Estimates, from a fitted model

Columns: ML-estimated static dielectric constant; ML-estimated band gap [eV]; ML-estimated indentation hardness [GPa]
Li₄HfBe₃F₁₄: 5.6, 10.08, 2.88
MgZr₂Ta₂Se₂S₈: 38.1, 1.09, 2.37
O₃N: 3.72, 3.48, 0.94
ordered W₀.₂₅Mo₀.₇₅S₂: 11.9, 1.98, 6.2
ErMoClO₄: 9.8, 3.27, 3.74
SrBrCl₀.₉₄O₀.₀₆: 8.5, 6.36, 0.59
Y2FeCr2O7: 15.8, 1.95, 12.6
Ba₃Ti₂SiO₉: 40.1, 3.34, 8.4
TeCO3: 11.3, 3.98, 2.94
Yb6WO12: 20.0, 3.94, 9.6
Ag₉Ru₂O₇: 14.3, 0.91, 2.08
Eu₂NiO₄: 16.1, 2.64, 8.0
Ti₀.₅₃Ge₀.₄₇PbO₃: 330, 3.59, 4.29
In₁.₉₃O₃Zn₀.₀₇: 11.6, 3.55, 8.6
MgY2SiO6: 13.2, 7.01, 11.4
LiCaAsO₄ (P4̄2₁m, no. 113): 9.0, 5.58, 4.11
MgSnF₆: 4.82, 7.76, 2.84
H₂S₃O₁₀: 4.83, 7.91, 1.76
Mo₂H₈O₅N₂: 6.1, 3.77, 2.32
Ca₂Sm₃Nb₄F₃₃: 6.9, 5.94, 3.01
K₃Sc₅O₉: 14.3, 5.31, 6.9
TmGa₂O₄: 12.0, 4.54, 12.9
K₂CuGeO₄: 7.1, 2.62, 3.56
Ca2VAuO5 (Pnma): 10.9, 2.56, 4.25
RbLaS₂O₈ (P2₁/c, no. 14): 8.3, 7.49, 2.88
TmI₀.₉₂Br₀.₀₈O: 11.3, 4.40, 3.09
Fe₁.₆Cu₀.₄O₃ (R3̄c, no. 167): 20.5, 1.55, 8.9
K₃Ho(PO₄)₂: 9.0, 7.45, 3.23
EuTiTaSe₆: 28.7, 0.46, 2.01
YGe₃I₉: 13.6, 2.40, 0.87
BaSi₃Sn₀.₇₅Pb₀.₂₅O₉: 7.8, 5.23, 7.2
SrZrGe3O9: 9.9, 5.16, 7.1